To the reader: each result here is what a machine-learned model estimates the named functional would give, not a calculation or measurement. Some random noise has been added.

[surrogate HSE06] The binding energy (neutral pair relative to its separate neutral parts, positive if bound) for an interstitial Fe atom directly beside interstitial vanadium in silicon is about 1.3 eV.
What does surrogate HSE06 give for the binding energy (energy released when two neutral defects form a neutral pair) of a complex of a single S interstitial and Ca occupying one Si site at nearest-neighbour separation in SiGe (F-43m)? 2.2 eV.
Entry for a pair of adjacent defects in SiGe, ordered as zinc blende (the real alloy is random) comprising an interstitial Al atom and the O-on-Si substitution (remark: all defects neutral): surrogate HSE06 defect-pair binding energy = 3.7 eV.
System: the first-neighbour pair formed by Ca at a site normally held by Si and substitutional Ru on the Si site in SiGe (F-43m) (remark: all defects neutral); functional: surrogate HSE06; binding energy: 0.5 eV.
At the surrogate HSE06 level, the interstitial binding energy (relative to the existing neutral cluster and a distant neutral interstitial, positive if bound) for an extra S atom between lattice sites trapped by a vacancy whose nearest neighbours include one In in Si (Fd-3m) is 4.7 eV.
For the pairing energy (isolated neutral defects minus neutral pair, positive if bound) of a single Mn atom replacing Si next to a single Bi atom replacing Si in Si, surrogate HSE06 yields 1.6 eV.
Checked the surrogate HSE06 neutral-pair binding energy (positive when the pair is more stable than its separate neutral parts) for the 1NN complex of substitutional Hf on the Ge site with the C interstitial in germanium and got 2.2 eV.
The surrogate HSE06 prediction for the defect-pair binding energy (all species neutral, positive for attraction) of the first-neighbour pair formed by one Zn atom in an interstitial position and Sb at a site normally held by Si in Si is 0.0 eV.
